Properties predicted by machine learning for known or invented materials

compound; functional; remark; Young's modulus [GPa]
In₂O₃–MgO–ZnO–P₂O₅ glass (21.8 mol% In₂O₃, 38.5 mol% MgO, 33.3 mol% ZnO, 6.4 mol% P₂O₅); ML-r²SCAN+rVV10; a learned potential made the glass; 102